Surrogate-model predictions

Formula & Method & Remark & W_sep [J m-2] \\
\hline
Ac(110)/TaSi2(10-10) junction & estimated r²SCAN+rVV10 & - & 2.5 \\
YNiBi(110)/HgCdTe2(001) [zincblende (100)] junction & estimated r²SCAN+rVV10 & - & 1.1 \\
Ccce AuSn4(010) on P42/mnm SnO2(100) & estimated r²SCAN+rVV10 & this method failed a lab check: work of separation & 0.8 \\
Im-3m Mo(100) on I4/mmm HfH2(101) & estimated r²SCAN+rVV10 & - & 3.6 \\
La(001) on V-ended V3Si(111) (A15 structure) & estimated r²SCAN+rVV10 & this method has passed no lab check, and failed one on pairs that react & 2.7 \\
Ta3S2(010)/Pd7Se2(10-1) junction & estimated r²SCAN+rVV10 & - & 1.1 \\
ThNi2(10-11)/TaB2(10-11) junction & estimated r²SCAN+rVV10 & - & 3.2 \\
Er2O2Se(01-11)/MnS(100) junction & estimated r²SCAN+rVV10 & - & 1 \\
V2AlC(0001)/SnTe(110) junction & estimated r²SCAN+rVV10 & this method failed a lab check: work of separation & 2.3 \\
Ir(110)/Ni3P(101) junction & estimated r²SCAN+rVV10 & - & 4.3 \\
CeO2(110)/ZnGeAs2(110) junction & estimated r²SCAN+rVV10 & - & 1.4 \\
TmIn3(100)/Ta(110) junction & estimated r²SCAN+rVV10 & - & 3.2 \\
Fd-3m TiW(110) [bcc (110)] on Fm-3m PrH2(110) & estimated r²SCAN+rVV10 & - & 2.2 \\
rock salt-type VC(110) covered by Al(001) & estimated r²SCAN+rVV10 & this method has passed no lab check, and failed one on pairs that react & 3.7 \\
Pnnm OsP2(001) on Pn-3m Cu2O(111) & estimated r²SCAN+rVV10 & - & 2.2 \\
β-YF3-type YF3(001) covered by Pd(001) & estimated r²SCAN+rVV10 & this method failed a lab check: a work of adhesion's change between two substrates & 0.8 \\
Ru7B3(0001)/VTc(111) junction & estimated r²SCAN+rVV10 & - & 5.3 \\
Ta(110)/GaSb(110) junction & estimated r²SCAN+rVV10 & this method failed a lab check: work of separation & 2.5 \\
TaN(10-10) [P-6m2]/tetragonal GeO2(100) junction & estimated r²SCAN+rVV10 & this method failed a lab check: work of separation & 1.2 \\
BaNbO3(110)/ScVO4(101) junction & estimated r²SCAN+rVV10 & this method failed a lab check: work of separation & 1.5 \\
P42/mnm SnO2(110) on F-43m ScAuSn(100) & estimated r²SCAN+rVV10 & - & 1.9 \\
HfB12(100)/HfMo2(100) junction & estimated r²SCAN+rVV10 & - & 6.4 \\
In2O3(110) (bixbyite type) covered by Tl(0001) & estimated r²SCAN+rVV10 & this method failed a lab check: a work of adhesion's change between two substrates & 1 \\
GeS2(001)/MgAl2Se4(0001) junction & estimated r²SCAN+rVV10 & - & 0.2 \\
Fm-3m Pt(111) on P6222 NbSi2(10-10) & estimated r²SCAN+rVV10 & - & 4.9 \\
SrTl(110)/Nb3Si2(110) junction & estimated r²SCAN+rVV10 & - & 2.5 \\
rhombohedral MoS2(0001)/Ge2ON2(110) junction & estimated r²SCAN+rVV10 & - & 0.4 \\
aluminium diboride-type ScB2(10−11) covered by CuAu(101) & estimated r²SCAN+rVV10 & this method has passed no lab check, and failed one on pairs that react & 3 \\
TiSe2(0001)/CaSO4(100) junction & estimated r²SCAN+rVV10 & this method failed a lab check: work of separation & 0.3 \\
P63/mmc Ti3Al(10-10) on Pnma PdSi(011) & estimated r²SCAN+rVV10 & - & 3.4 \\
MgGeAs2(001)/BaSnO3(100) junction & estimated r²SCAN+rVV10 & - & 1.7 \\
Ti9Se2(010)/OsSi(100) junction & estimated r²SCAN+rVV10 & this method failed a lab check: work of separation & 3.6 \\